Surrogate-model predictions

At the surrogate hybrid DFT (HSE06) level, substitutional silver adjacent to substitutional aluminum in diamond cubic silicon [Fd-3m, cubic] (remark: shallow levels aren't counted) shows a transition level above valence band (+1/0) of 0.11 eV.
According to ML-hybrid DFT (HSE06), a lithium atom occupying an indium lattice site adjacent to a silicon atom occupying an oxygen lattice site in cubic indium sesquioxide (remark: shallow levels aren't counted) has a transition level above valence band (+4/+2) of 1.75 eV.
At the estimated hybrid DFT (HSE06) level, a bromine atom occupying an oxygen lattice site adjacent to interstitial oxygen in alpha-quartz silicon dioxide [P3_221, trigonal] (remark: shallow levels aren't counted) shows a transition level above valence band (+2/+1) of 0.16 eV.
According to ML-estimated hybrid DFT (HSE06), Zr on Al's site next to interstitial Fe in wurtzite AlN [P63mc] (remark: shallow levels aren't counted) has a transition level above valence band (+2/+1) of 2.54 eV.
According to ML-estimated hybrid DFT (HSE06), a nitrogen atom occupying an oxygen lattice site adjacent to an oxygen antisite on the zirconium site in baddeleyite (zirconium oxide) (remark: shallow levels aren't counted) has a transition level above valence band (-4/-5) of 4.64 eV.
According to ML-predicted hybrid DFT (HSE06), a chlorine atom occupying an oxygen lattice site adjacent to a tungsten atom occupying a scandium lattice site in bixbyite scandium(III) oxide (remark: shallow levels aren't counted) has a transition level above valence band (0/-1) of 4.83 eV.
At the ML-hybrid DFT (HSE06) level, Mg on Si's site next to a vacancy of Si in ZrSiO4 [I41/amd] (remark: shallow levels aren't counted) shows a transition level above valence band (-3/-6) of 3.59 eV.
According to ML-predicted hybrid DFT (HSE06), a gallium atom occupying an aluminum lattice site adjacent to an iron interstitial in θ-aluminium oxide (remark: shallow levels aren't counted) has a transition level above valence band (+1/0) of 4.3 eV.
At the ML-estimated hybrid DFT (HSE06) level, a gallium atom occupying a silicon lattice site adjacent to an yttrium atom occupying a silicon lattice site in β-silicon nitride (remark: shallow levels aren't counted) shows a transition level above valence band (0/-1) of 0.84 eV.
According to ML-estimated hybrid DFT (HSE06), Mo on La's site next to interstitial N in hexagonal La2O3 [P-3m1] (remark: shallow levels aren't counted) has a transition level above valence band (-2/-3) of 4.92 eV.
At the ML-predicted hybrid DFT (HSE06) level, a germanium atom occupying a silicon lattice site adjacent to a tin atom occupying a carbon lattice site in 4H-silicon carbide (remark: shallow levels aren't counted) shows a transition level above valence band (+2/+1) of 0.27 eV.
At the ML-predicted hybrid DFT (HSE06) level, a chlorine atom occupying a selenium lattice site adjacent to a sulfur atom occupying a selenium lattice site in 2H-tungsten diselenide (remark: shallow levels aren't counted) shows a transition level above valence band (+1/0) of 1.27 eV.
According to ML-predicted hybrid DFT (HSE06), a tungsten atom occupying a hafnium lattice site adjacent to a lithium interstitial in o-hafnium dioxide [Pca2_1, orthorhombic] (remark: shallow levels aren't counted) has a transition level above valence band (+1/0) of 4.56 eV.
According to ML-hybrid DFT (HSE06), a cadmium atom occupying a hafnium lattice site adjacent to a lanthanum atom occupying a hafnium lattice site in HZO [Pc, monoclinic] (ordered arrangement of the alloy atoms) (remark: shallow levels aren't counted) has a transition level above valence band (0/-1) of 0.9 eV.
At the surrogate hybrid DFT (HSE06) level, Zn on Ge's site next to interstitial O in rutile GeO2 [P42/mnm] (remark: shallow levels aren't counted) shows a transition level above valence band (0/-1) of 1.24 eV.
According to ML-estimated hybrid DFT (HSE06), a sodium atom occupying a zinc lattice site adjacent to a vanadium interstitial in IGZO [P2/m, monoclinic] (ordered arrangement of the alloy atoms) (remark: shallow levels aren't counted) has a transition level above valence band (+1/0) of 2.84 eV.
According to ML-hybrid DFT (HSE06), a nickel atom occupying a tungsten lattice site adjacent to a silicon atom occupying a sulfur lattice site in 2H-tungsten disulphide [P6_3/mmc, hexagonal] (remark: shallow levels aren't counted) has a transition level above valence band (-1/-2) of 1.23 eV.
At the surrogate hybrid DFT (HSE06) level, Ca on Ti's site next to N on O's site in rutile TiO2 [P42/mnm] (remark: shallow levels aren't counted) shows a transition level above valence band (+2/-3) of 1.75 eV.
According to ML-predicted hybrid DFT (HSE06), In on Ga's site next to Mo on Ga's site in zinc-blende GaAs [F-43m] (remark: shallow levels aren't counted) has a transition level above valence band (0/-1) of 1.2 eV.
According to surrogate hybrid DFT (HSE06), a sulfur atom occupying a nitrogen lattice site adjacent to a nitrogen monovacancy in hexagonal gallium(III) nitride (remark: shallow levels aren't counted) has a transition level above valence band (+2/+1) of 2.43 eV.
At the ML-estimated hybrid DFT (HSE06) level, a tin atom occupying a hafnium lattice site adjacent to a tantalum atom occupying a silicon lattice site in zircon-type hafnium orthosilicate (remark: shallow levels aren't counted) shows a transition level above valence band (-1/-2) of 6.11 eV.
According to ML-predicted hybrid DFT (HSE06), Mg on B's site next to a vacancy of B in BN [F-43m] (remark: shallow levels aren't counted) has a transition level above valence band (-1/-2) of 2.88 eV.
According to ML-predicted hybrid DFT (HSE06), a tungsten atom occupying a zinc lattice site adjacent to a sodium interstitial in zinc-blende ZnSe [F-43m, cubic] (remark: shallow levels aren't counted) has a transition level above valence band (+2/+1) of 1.15 eV.
According to ML-estimated hybrid DFT (HSE06), an indium atom occupying a beryllium lattice site adjacent to a vanadium interstitial in wurtzite beryllia [P6_3mc, hexagonal] (remark: shallow levels aren't counted) has a transition level above valence band (+3/+2) of 3.67 eV.